Calculated results with some random noise added

Calculations on Be on Al's site next to Li on Al's site in wurtzite AlN with approximate HSE06 yield a defect-pair binding energy for Be_Al(0) + Li_Al(+1) → Be_Al–Li_Al(+1) of 0.32 eV.

With approximate HSE06, we obtain for a complex of barium substituting for hafnium and a tantalum atom occupying a hafnium site in monoclinic HfO2 (remark: the host may rearrange around Ba_Hf(0)) a binding energy of the neutral pair of 3.4 eV.